These calculated values have been blurred a little, so none is exact.

Approximate r²SCAN puts the activation energy for diffusion (Ea) for diffusion of copper-site rhenium via copper vacancies in fcc Cu (Fm-3m) (remark: The lowest form has the vacancy as far from the guest as the definition allows, so they may repel, and be kept together only by the definition) at 1.9 eV.
The entry for substitutional scandium on the gallium site paired with interstitial nitrogen in wurtzite GaN (P63mc) records the approximate HSE E_bind (neutral pair from neutral constituents, isolated defects minus complex) as 0.52 eV.
The entry for a vacancy of O next to a vacancy of Zr in monoclinic ZrO2 (P21/c) (remark: the host may rearrange around v_O–v_Zr(0)) records the approximate HSE (0/-2) thermodynamic transition level above the valence band edge as 1.67 eV.
Density functional theory with approximate r²SCAN puts the three-dimensional migration energy for iron diffusing interstitially in monoclinic HfO2 (P21/c, +3 charge state, unpaired electrons: 3) (remark: If the spin changes on the way, to 5 unpaired electrons, the barrier in r2SCAN could be as low as 3.09 eV; If the spin changes on the way, to 5 unpaired electrons, the barrier in HSE06 could be as low as 2.86 eV) at about 3.2 eV.
Based on approximate r²SCAN, the interfacial segregation energy (Si bulk reference) for Al in place of Ge or Si at the interface of Si on Si0.75Ge0.25(001) (0.83×10¹⁴ per cm²) (remark: the alloy is an ordered stand-in) is estimated at -0.12 eV.
Method: approximate HSE; property: E_mig within the (0 0 1) plane; structure: beryllium diffusing interstitially in hexagonal La2O3 (P-3m1, +2 charge state) (remark: The lowest form's or the saddle's largest moves, in the smaller cell and then in HSE06, add up to over 0.8 Å, so HSE06's value is less sure); value: about 1.27 eV.
Checked the approximate r2SCAN+rVV10 with HSE06 band edges valence band offset (MoSTe relative to PtS2) for 1L-PtS2/1L-MoSTe (remark: this method failed a lab check: barrier for holes) and got 1.7 eV.
